Within ML-r2SCAN, the (10-2) surface of Pb2NbO2(WO3)2F in P21 (from the bulk band edges) is found to have a conduction band minimum below the vacuum level of 3.64 eV.
Within ML-r2SCAN+rVV10 with HSE06 band edges, a Sb_Se center in MgSe in P63mc, #186 (in the growth that favours it most) (remark: further charges may be stable) is found to have a defect formation energy at the valence band maximum (q = 0) of 1.63 eV.
Y3CuAl3 in C2/m, #12 was studied in ML-r2SCAN, where its optical absorption per unit volume of a small spherical particle in water between 700 and 1350 nm equals 6.18 μm²/μm³.
V22NiB2Mo6W in Cmmm was studied in ML-r2SCAN, where its shear wave velocity equals 3.04 km/s.